Estimated by a model fitted to DFT

{"formula": "orthorhombic CaH2 (001)/monoclinic Zn2V2O7 (110) interface", "xc": "ML-predicted r2SCAN+rVV10", "work of separation per unit area [J/m2]": 1.11}
{"formula": "monoclinic Ni3Sn4 (001)/orthorhombic Zn2SnO4 (001) [spinel (100)] interface", "xc": "ML-predicted r2SCAN+rVV10", "remark": "this method failed a lab check: work of separation", "work of separation per unit area [J/m2]": 1.37}
{"formula": "orthorhombic ZrSi (001)/hexagonal Pd2Ge (11-21) interface", "xc": "ML-predicted r2SCAN+rVV10", "work of separation per unit area [J/m2]": 2.96}
{"formula": "orthorhombic BaAg2 (011)/orthorhombic Cu2SnTe3 (121) interface", "xc": "ML-predicted r2SCAN+rVV10", "work of separation per unit area [J/m2]": 1.46}
{"formula": "Fm-3m Al(111) on Pmmn Cu3Sn(100)", "xc": "ML-predicted r2SCAN+rVV10", "work of separation per unit area [J/m2]": 2.34}
{"formula": "cubic BeSe (110)/rhombohedral Bi2Se3 (0001) interface", "xc": "ML-predicted r2SCAN+rVV10", "work of separation per unit area [J/m2]": 0.21}
{"formula": "C49 ZrSi2 (010)/rhombohedral perovskite PrAlO3 (01-12) interface", "xc": "ML-predicted r2SCAN+rVV10", "remark": "this method failed a lab check: work of separation", "work of separation per unit area [J/m2]": 2}
{"formula": "cubic Laves phase YRh2 (110)/cubic Ba3SnO (110) interface", "xc": "ML-predicted r2SCAN+rVV10", "work of separation per unit area [J/m2]": 1.79}
{"formula": "Fm-3m HfN(100) on Fm-3m CdF2(111)", "xc": "ML-predicted r2SCAN+rVV10", "remark": "this method failed a lab check: work of separation", "work of separation per unit area [J/m2]": 2.27}
{"formula": "L12 ThRh3 (110)/rhombohedral B (11-20) interface", "xc": "ML-predicted r2SCAN+rVV10", "remark": "this method failed a lab check: work of separation", "work of separation per unit area [J/m2]": 4}
{"formula": "Fm-3m ScAs(100) on I41/amd TiO2(112)", "xc": "ML-predicted r2SCAN+rVV10", "remark": "this method failed a lab check: work of separation", "work of separation per unit area [J/m2]": 1.55}
{"formula": "cubic Tl2PtCl6 (111)/cubic ThO2 (111) interface", "xc": "ML-predicted r2SCAN+rVV10", "work of separation per unit area [J/m2]": 0.69}
{"formula": "tetragonal Hf2Ge (101)/monoclinic As2Te3 (100) interface", "xc": "ML-predicted r2SCAN+rVV10", "remark": "this method failed a lab check: work of separation", "work of separation per unit area [J/m2]": 1.95}
{"formula": "Re (0001) on Sc2O3 (110)", "xc": "ML-predicted r2SCAN+rVV10", "remark": "this method failed a lab check: a work of adhesion's change between two substrates", "interface separation energy [J/m2]": 1.52}
{"formula": "Pm-3m ZrIr3(110) on Pm-3m BaSnO3(100)", "xc": "ML-predicted r2SCAN+rVV10", "remark": "this method failed a lab check: work of separation", "work of separation per unit area [J/m2]": 2.61}
{"formula": "Pm-3m PrHg(100) on Pnma Ca2Ge(001)", "xc": "ML-predicted r2SCAN+rVV10", "remark": "this method failed a lab check: work of separation", "work of separation per unit area [J/m2]": 1.43}
{"formula": "tetragonal Mo2N (001)/rutile-type RuO2 (110) interface", "xc": "ML-predicted r2SCAN+rVV10", "work of separation per unit area [J/m2]": 2.94}
{"formula": "half-Heusler YNiSb (110)/tetragonal Ca4As2O (001) interface", "xc": "ML-predicted r2SCAN+rVV10", "work of separation per unit area [J/m2]": 1.01}
{"formula": "orthorhombic Bi2SiO5 (100)/cubic Cu3TaS4 (110) interface", "xc": "ML-predicted r2SCAN+rVV10", "work of separation per unit area [J/m2]": 0.89}
{"formula": "orthorhombic PtGe2 (110)/trigonal ZrTe2 (0001) interface", "xc": "ML-predicted r2SCAN+rVV10", "work of separation per unit area [J/m2]": 0.38}
{"formula": "P63/mmc Be(0001) on Pm-3m TmIn3(100)", "xc": "ML-predicted r2SCAN+rVV10", "work of separation per unit area [J/m2]": 2.17}
{"formula": "cubic ThN (100)/rhombohedral BaGeF6 (01-12) interface", "xc": "ML-predicted r2SCAN+rVV10", "remark": "this method failed a lab check: work of separation", "work of separation per unit area [J/m2]": 1.44}
{"formula": "β-Co (110)/cubic ZrN (100) interface", "xc": "ML-predicted r2SCAN+rVV10", "work of separation per unit area [J/m2]": 2.68}
{"formula": "cubic Co2MnSi (110)/monoclinic LaTaO4 (001) interface", "xc": "ML-predicted r2SCAN+rVV10", "remark": "this method failed a lab check: work of separation", "work of separation per unit area [J/m2]": 0.95}